Estimated by a model fitted to DFT

compound  method  remark  result
hexagonal La(0001)/BaAg$_5$(11$\bar{2}$1) junction  ML-estimated r2SCAN+rVV10  -  work of interfacial separation 1.83 J/m²
Hf-terminated HfB$_2$(0001)/Rh(111) interface  ML-estimated r2SCAN+rVV10  this method has passed no lab check, and failed one on pairs that react  work of separation (WoS) 6.13 J/m²